ML estimates for known or invented materials (not first-principles results)

With ML-r²SCAN on a learned potential's paths, we obtain for migration of the Te interstitial in La3MgIn6Te14 (space group Fm-3m) (path: the easiest) a migration barrier of 0.50 eV.

Calculations on vacancy-mediated Zn self-diffusion in BiZn2O2(AsO4) (space group Pnma) (ion charge: 2, path: the easiest) with ML-HSE06 on a learned potential's paths yield a migration barrier of 1.17 eV.

Calculations on N migration by the vacancy mechanism in ZrN3 (space group P21/m) (path: the easiest) with ML-HSE06 on a learned potential's paths yield a migration barrier of 1.05 eV.

With ML-r²SCAN on a learned potential's paths, we obtain for vacancy-mediated B self-diffusion in Ir4Al3B2 (space group P-3m1) (path: the easiest) a migration barrier of 1.79 eV.

With ML-r²SCAN+rVV10 on a learned potential's paths, we obtain for Sr migration by the vacancy mechanism in SrTe2 (space group I4/mcm) (charge: 2, path: the easiest) a migration barrier of 0.93 eV.

Calculations on migration of the O interstitial in SrBe4O5 (space group C2) (ion charge: 1, path: the easiest) with ML-HSE06 on a learned potential's paths yield a migration barrier of 0.87 eV.

Calculations on vacancy-mediated Ta self-diffusion in TaNb3Ir5 (space group R-3m) (path: the easiest) with ML-r²SCAN on a learned potential's paths yield a migration barrier of 2.37 eV.

With ML-HSE06 on a learned potential's paths, we obtain for vacancy-mediated Ba self-diffusion in barium metaplumbate (space group P212121) (ion charge: 2, path: the easiest) a migration barrier of 1.38 eV.

Calculations on O migration by the vacancy mechanism in RaHfO3 (space group Pnma) (charge: -2, path: the easiest) with ML-HSE06 on a learned potential's paths yield a migration barrier of 0.58 eV.

With ML-HSE06 on a learned potential's paths, we obtain for Ba migration by the interstitial mechanism in BaTi4O9 (space group P321) (charge: 2, path: the easiest) a migration barrier of 2.03 eV.

Calculations on vacancy-mediated O self-diffusion in Sr4Hf3O10 (space group Cmce) (ion charge: -2, path: the easiest) with ML-HSE06 on a learned potential's paths yield a migration barrier of 0.60 eV.

With ML-HSE06 on a learned potential's paths, we obtain for vacancy-mediated Zn self-diffusion in ordered Cd0.2Zn0.8S (space group I-4m2) (ion charge: 2, path: the easiest) a migration barrier of 1.28 eV.

Calculations on migration of the Br interstitial in TlOBr (space group P4/nmm) (path: the easiest) with ML-r²SCAN+rVV10 on a learned potential's paths yield a migration barrier of 0.31 eV.

With ML-HSE06 on a learned potential's paths, we obtain for migration of the Ba interstitial in barium telluride (space group Pnma) (ion charge: 2, path: the easiest) a migration barrier of 0.43 eV.

Calculations on Pt migration by the interstitial mechanism in Cr2Pt4Si (space group I4/mcm) (path: the easiest) with ML-r²SCAN on a learned potential's paths yield a migration barrier of 0.67 eV.

Calculations on vacancy-mediated Y self-diffusion in yttrium oxyborate (space group Cmc21) (ion charge: 3, path: the easiest) with ML-HSE06 on a learned potential's paths yield a migration barrier of 2.10 eV.